ML-r2SCAN+rVV10 gives Cr2SnSe5 (P-1) an energy of formation of -0.65 eV per atom.

ML-r2SCAN gives Mg<sub>12</sub>Zr<sub>4</sub>VN<sub>15</sub> (P2<sub>1</sub>) a shear modulus of 87 GPa.

ML-r2SCAN gives Zr2Au2AlSb (I-42d) (remark: without LO-TO splitting) a top optical phonon of 285 cm⁻¹.

an ML model of a dielectric-dependent hybrid with spin–orbit coupling gives K<sub>0.5</sub>Ag<sub>0.5</sub>NbO<sub>3</sub>/AgTaO<sub>3</sub>, (001) orientation, at the in-plane lattice constant of Sr<sub>0.5</sub>Pb<sub>0.5</sub>Ti<sub>0.75</sub>Ge<sub>0.25</sub>O<sub>3</sub> (remark: this method failed a lab check) a hole barrier from the first layer into the second of -0.10 eV.